# ML estimates for known or invented materials (not simulated directly)

Crystal & Space group & Functional & Electron density of states mass [m_e] \\
\hline
NaCd$_2$GaCl$_8$ & Pca2$_1$, no. 29 & ML-r2SCAN+rVV10 & 0.47 \\
NaRb$_2$TaTe$_4$ & I$\bar{4}$2m, no. 121 & ML-r2SCAN+rVV10 & 0.98 \\
Ge$_{14}$H$_{28}$N$_2$O$_4$ & P$\bar{1}$, no. 2 & ML-r2SCAN+rVV10 & 2.28 \\
Ag3Bi7Se12 & Ama2 & ML-r²SCAN & 0.46 \\
Na$_4$AlGa$_3$O$_8$ & R$\bar{3}$m, no. 166 & ML-r2SCAN+U & 0.34 \\
C$_{12}$H$_{19}$Br$_3$Ta$_2$O & P1, no. 1 & ML-r2SCAN+rVV10 & 11.9 \\
Na$_4$AlCr$_3$O$_8$ & R$\bar{3}$m, no. 166 & ML-r2SCAN+U & 3.8 \\
CsGeC$_3$ClF$_9$ & P2$_1$3, no. 198 & ML-r²SCAN & 14.6 \\